{"formula": "iron neptunium nitride FeNpN6", "sg": "P63mc, no. 186", "xc": "ML-r2SCAN+U+rVV10", "splitting between the lowest CB and the next like-spin CB [eV]": 0.02}
{"formula": "Zr6Sb3Te4Rh7", "sg": "P21, no. 4", "xc": "ML-DFT-r2SCAN", "widest phononic band gap [cm⁻¹]": 2}
{"formula": "nickel(II) sulfide", "sg": "P42/mmc, no. 131", "xc": "ML-DFT-r2SCAN", "product of resistivity and electron mean free path along the least favourable axis [×10⁻¹⁶ Ω m²]": 39.2}
{"formula": "Ba3Tl6Te4O2", "sg": "C2/m, no. 12", "xc": "ML-DFT-r2SCAN", "E_coh [eV/atom]": 3.47}
{"formula": "intermetallic YZr2Au4In", "sg": "R-3m, no. 166", "xc": "ML-DFT-r2SCAN", "700–1350 nm absorption cross section per volume of a sphere in water in the small-particle limit [μm²/μm³]": 5.44}
{"formula": "antiperovskite Dy3AlC", "xc": "ML-DFT-r2SCAN", "cV(298 K) [J g⁻¹ K⁻¹]": 0.213}
{"formula": "lanthanum magnesium copper germanide LaMgCuGe2", "sg": "I-4m2, no. 119", "xc": "ML-DFT-r2SCAN", "Debye characteristic temperature [K]": 320}
{"formula": "Ba2SbIn2", "sg": "P4/mbm, no. 127", "xc": "ML-r2SCAN+rVV10", "mean ε2 over 800–2500 nm (interband only, no Drude term)": 22.9}
{"formula": "α-W(110) on trigonal TiS2(0001)", "xc": "ML-r2SCAN+rVV10", "shortest nearest-neighbour distance across the interface [Å]": 2.36}
{"formula": "plutonium triiodide", "sg": "C2/m, no. 12", "xc": "ML-DFT-HSE06", "optical reflectivity at photon energies below Eg": 0.130}
{"formula": "ScMoO4F", "sg": "P21/c, no. 14", "xc": "ML-DFT-r2SCAN", "widest phononic band gap [cm⁻¹]": 179}
{"formula": "TaHS2", "sg": "R3m", "case": "(21-31) surface", "xc": "ML-r2SCAN+rVV10", "ESS − EV (filled surface states) [eV]": 0.322}